Machine-learning estimates, not calculations

ML-HSE06 run on 4H-SiC, one Al atom in place of a host Si atom paired with one O atom in place of a host Si atom at nearest-neighbour distance finished: binding energy of the pair in charge state +1 = 1.22 eV
ML-estimated HSE06 run on monoclinic HfO2, W_Hf substitution next to interstitial Li finished: binding energy (positive if they attract) (W_Hf(-1) + Li_i(+1) → W_Hf–Li_i(0)) = 0.55 eV
ML-predicted HSE06 run on wurtzite GaN, single N interstitial adjacent to a single Hf atom replacing Ga finished: equilibrium binding energy at the valence band's top = -0.84 eV
surrogate HSE06 run on bulk hexagonal BN, N_B-P_N pair finished: charge-conserving binding energy for N_B(+1) + P_N(0) → N_B–P_N(+1) = 2.81 eV